According to ML-r2SCAN+rVV10, a-Ti0.62Nb0.27Al0.11O2.08 (remark: a learned potential made the glass) has a mass density ρm of 4.08 g/cm³.
At the ML-r2SCAN+rVV10 level, a-B0.53Al0.29Si0.18O1.59 (remark: a learned potential made the glass) shows a mass density ρm of 2.18 g/cm³.
At the ML-r2SCAN+rVV10 level, amorphous boron oxynitride (N/(N+O) = 0.85) (remark: a learned potential made the glass) shows a mass density ρm of 2.43 g/cm³.
According to ML-r2SCAN+rVV10, amorphous Zr63P25Al12 oxide (remark: a learned potential made the glass) has a mass density ρm of 4.39 g/cm³.
At the ML-r2SCAN+rVV10 level, a-La0.25In0.15Te0.24Se0.36 (remark: a learned potential made the glass) shows a mass density ρm of 5.77 g/cm³.
According to ML-r2SCAN+rVV10, a-Zr0.37Ti0.27Hf0.24Zn0.12O1.88 (remark: a learned potential made the glass) has a mass density ρm of 6.17 g/cm³.
At the ML-r2SCAN+rVV10 level, amorphous B57Si19P16Li8 oxide (remark: a learned potential made the glass) shows a mass density ρm of 2.13 g/cm³.
According to ML-r²SCAN, amorphous Fe71P17Ta12 (remark: a learned potential made the glass) has a mass density ρm of 8.86 g/cm³.
At the ML-r2SCAN+rVV10 level, amorphous Ge26Sb31Te43 (remark: a learned potential made the glass) shows a mass density ρm of 5.75 g/cm³.
At the ML-r2SCAN+rVV10 level, a-Nb0.95Ti0.05O2.48 (remark: a learned potential made the glass) shows a mass density ρm of 4.12 g/cm³.
According to ML-r²SCAN, amorphous Fe79Zr12Ba4Co5 (remark: a learned potential made the glass) has a mass density ρm of 7.23 g/cm³.
According to ML-r2SCAN+rVV10, a-Ti0.74P0.17Si0.09O2.085 (remark: a learned potential made the glass) has a mass density ρm of 3.39 g/cm³.
At the ML-r2SCAN+rVV10 level, a-Al0.73Y0.14Si0.13O1.565 (remark: a learned potential made the glass) shows a mass density ρm of 3.38 g/cm³.
According to ML-r2SCAN+rVV10, amorphous Zn33Ga8.7Ti4.1O54.2 (remark: a learned potential made the glass) has a mass density ρm of 5.30 g/cm³.
At the ML-r2SCAN+rVV10 level, amorphous La87W8Zr5 oxide (remark: a learned potential made the glass) shows a mass density ρm of 6.31 g/cm³.
According to ML-r2SCAN+rVV10, amorphous hafnium silicon oxynitride (Si/(Hf+Si) = 0.29, N/(N+O) = 0.18) (remark: a learned potential made the glass) has a mass density ρm of 7.66 g/cm³.
According to ML-r2SCAN+rVV10, amorphous aluminum phosphorus oxynitride (P/(Al+P) = 0.33, N/(N+O) = 0.35) (remark: a learned potential made the glass) has a mass density ρm of 3.02 g/cm³.
At the ML-r2SCAN+rVV10 level, amorphous aluminum yttrium scandium oxynitride (Y/(Al+Y+Sc) = 0.31, Sc/(Al+Y+Sc) = 0.06, N/(N+O) = 0.45) (remark: a learned potential made the glass) shows a mass density ρm of 3.88 g/cm³.
At the ML-r2SCAN+rVV10 level, a-Si0.09As0.44Se0.14S0.33 (remark: a learned potential made the glass) shows a mass density ρm of 3.45 g/cm³.
At the ML-r2SCAN+rVV10 level, a-Zr0.61Ba0.2Nb0.19O1.895 (remark: a learned potential made the glass) shows a mass density ρm of 5.25 g/cm³.
At the ML-r2SCAN+rVV10 level, a-Al0.53Si0.32La0.15O1.66 (remark: a learned potential made the glass) shows a mass density ρm of 3.45 g/cm³.
According to ML-r2SCAN+rVV10, amorphous Ti79Nb21 oxide (remark: a learned potential made the glass) has a mass density ρm of 4.11 g/cm³.
According to ML-r2SCAN+rVV10, a-In0.24As0.66Se0.1 (remark: a learned potential made the glass) has a mass density ρm of 5.54 g/cm³.
According to ML-r2SCAN+rVV10, amorphous Ge26Te48S26 (remark: a learned potential made the glass) has a mass density ρm of 4.57 g/cm³.